Estimated by a model fitted to DFT

Q: What does ML-r2SCAN+rVV10 give for a Mo2B(001)/Ba2NF(10-14) junction (remark: this method failed a lab check: work of separation)?
A: The interfacial work of separation is 2 J/m².

Task: estimate the ML-r2SCAN+rVV10 result for a CoSn(20-21)/Ir3Si(101) junction.
Answer: interfacial work of separation 3.6 J/m²

Q: What does ML-r2SCAN+rVV10 give for Pmn21 WTe2(001) on I-4 BPO4(100) (remark: this method failed a lab check: work of separation)?
A: The interfacial work of separation is 0.2 J/m².

Task: estimate the ML-r2SCAN+rVV10 result for a Ge4As2Te7(0001)/CaSO4(100) junction.
Answer: interfacial work of separation 0.3 J/m²

Task: estimate the ML-r2SCAN+rVV10 result for an AlGaAs2(001) [zincblende (100)]/ZnSe(100) junction.
Answer: interfacial work of separation 1.8 J/m²

Task: estimate the ML-r2SCAN+rVV10 result for Fm-3m HfN(100) on Pnma MgB4(101) (remark: this method failed a lab check: work of separation).
Answer: interfacial work of separation 2.2 J/m²

Q: What does ML-r2SCAN+rVV10 give for a WN(10-12)/MoP(0001) junction?
A: The interfacial work of separation is 5.8 J/m².

Task: estimate the ML-r2SCAN+rVV10 result for a Sr3V2O8(01-12)/ZnSnF6(01-12) junction.
Answer: interfacial work of separation 0.9 J/m²